# Predictions of a model fitted to DFT for possibly hypothetical materials (not simulated directly)

ML-r2SCAN run on Ba2Al3P (space group Pmm2) finished: C13 = 25 GPa
ML-r2SCAN run on Ir3PtFe4 (space group P4/mmm) finished: C13 = 204 GPa